Surrogate-model predictions

compound, space group, case, method, result
β-Si3N4, P63/m, empty N lattice site next to a single Y atom replacing Si, ML-estimated HSE06, defect-pair binding energy for Y_Si(-1) + v_N(-2) → Y_Si–v_N(-3) 0.63 eV
α-Al2O3, -, indium in place of one aluminum atom next to a tellurium atom occupying an oxygen site, estimated HSE06, charge-conserving binding energy for In_Al(0) + Te_O(0) → In_Al–Te_O(0) 0.36 eV
bulk 2H-WSe2, -, Li substituting for W next to a Cu interstitial, estimated HSE06, pair binding energy at total charge -3 1.54 eV
α-quartz SiO2, -, complex of Ga in place of one Si atom and a H interstitial, estimated HSE06, binding energy (positive if they attract) (Ga_Si(0) + H_i(+1) → Ga_Si–H_i(+1)) 0.66 eV
zinc-blende AlAs, -, Sr replacing an Al atom beside Ca substituting for Al, ML-predicted HSE06, charge-neutral pair binding energy 0.48 eV
diamond, -, Hf_C substitutional defect in the first coordination shell of Ge on the C sublattice, surrogate HSE06, binding energy associated with Ge_C(0) + Hf_C(+1) → Ge_C–Hf_C(+1) -0.37 eV
Ge-I, -, Cu_i-O_i pair, ML-estimated HSE06, binding energy (positive if they attract) (Fermi level at the conduction band's bottom) 0.25 eV
zinc-blende GaP, -, yttrium in place of one gallium atom beside substitutional fluorine on the phosphorus sublattice, ML-predicted HSE06, energy released by the reaction F_P(+2) + Y_Ga(0) → F_P–Y_Ga(+2) 0.91 eV
beta-Ga2O3, -, complex of Cu substituting for Ga and a H atom at an interstitial site, ML-HSE06, binding energy with the Fermi level at the conduction band's bottom 1.46 eV
zircon-type ZrSiO4, -, In on Zr's site next to Y on Zr's site, ML-HSE06, binding energy (positive if they attract) (Fermi level at mid-gap) -0.3 eV
MgO, Fm-3m, Lu on Mg's site next to a vacancy of O, ML-HSE06, binding energy associated with Lu_Mg(+1) + v_O(0) → Lu_Mg–v_O(+1) 0.11 eV
InGaZnO4, P2/m, "Mg on Ga's site next to Y on Ga's site, an ordered alloy", estimated HSE06, binding energy (positive if they attract) (Mg_Ga(0) + Y_Ga(+1) → Mg_Ga–Y_Ga(+1)) 0.26 eV